Learned estimates of DFT results for known or invented materials (not simulated directly)

Calculations on Ba3InP3(001) surface (space group Pnma) (from the bulk band edges) with ML-r2SCAN+rVV10 yield an ionization potential (IP) of 2.34 eV. With ML-r²SCAN, we obtain for EuKS4Sn (space group P2_1) a bulk modulus B of 22.5 GPa. With ML-r²SCAN, we obtain for a-Ni–Au–B–P (43 at.% Ni, 31 at.% Au, 17 at.% B and 9 at.% P) (remark: a learned potential made the glass) a volumetric mass density of 11.88 g/cm^3. Calculations on amorphous Al81Ni19 oxide with ML-r2SCAN with HSE06's shift (remark: a learned potential made the glass; this method failed a lab check) yield an estimated optical band gap (Tauc) of 4.68 eV. With ML-r2SCAN+rVV10 with HSE06 band edges, we obtain for the Pd (001)/rutile-type GeO2 (100) interface an n-type Schottky barrier height of 0.01 eV. Calculations on CuRh4 (space group C2/m) with ML-r²SCAN yield a ħω_p of 5.20 eV. Calculations on the (112) surface of Pd5Pb2 (space group P4/mmm) with ML-r²SCAN yield a work function φ of 4.39 eV. With ML-r²SCAN, we obtain for an amorphous SiO2/HfO2 stack with an oxide layer whose cations are 75% lanthanum and 25% calcium (remark: a learned potential made the glass; this method failed a lab check; the HfO2 is largely crystalline) a threshold-voltage change (ΔV_TH) of -0.736 V.